# Learned estimates of DFT results for real and hypothetical materials

Crystal & Symmetry & Functional & Remark & Result \\
\hline
Sr$_{0.5}$Pb$_{0.5}$HfO$_3$–BaSn$_{0.5}$Ge$_{0.5}$O$_3$ heterointerface, strained to Ba$_{0.5}$Ca$_{0.5}$Zr$_{0.5}$Hf$_{0.5}$O$_3$ (001) & - & an ML model of a dielectric-dependent hybrid with spin–orbit coupling & this method failed a lab check & barrier height for holes going from Sr$_{0.5}$Pb$_{0.5}$HfO$_3$ to BaSn$_{0.5}$Ge$_{0.5}$O$_3$ 0.9 eV \\
Bi$_{10}$S$_3$ & No. 166 & ML-HSE06 & - & predicted band gap 0.0 eV \\